{"formula": "PtHg3", "sg": "Cmmm", "xc": "ML-r2SCAN", "bulk/shear modulus ratio": 4.96}
{"formula": "TiMnFeP₂", "sg": "No. 119", "xc": "ML-r2SCAN", "bulk/shear modulus ratio": 1.73}